Neural-network predictions (not simulated directly).

Os(0001) on GeO2(100) (rutile structure)
functional: ML-r2SCAN+rVV10
remark: this method failed a lab check
contact angle (CA): 128 °

Rb4Ba4SrAu6 (R-3)
functional: ML-r2SCAN+rVV10
perceptual lightness L*: 77

monoclinic NaVO3 (#15)
functional: ML-r²SCAN
m_h* (DOS): 11 m_0

monoclinic K2LuInO4 (#5)
functional: ML-r²SCAN
electron Fröhlich coupling constant: 2.0

orthorhombic Na2LiGaP2 (#64), (1 0 0) slab
functional: ML-r²SCAN
predicted energy gap at the surface: 1.5 eV

tetragonal Ba2NiF6 (#136)
functional: ML-r2SCAN+U
predicted slope of E_g versus the natural logarithm of volume: -0.6 eV

tetragonal CaTbRhO4 (#107)
functional: ML-HSE06
remark: 4f levels left out
predicted min. direct gap (incl. SOC): 2.7 eV

monoclinic Cs2KZrOF5 (#8)
functional: ML-r²SCAN
m_h* (DOS): 20 m_0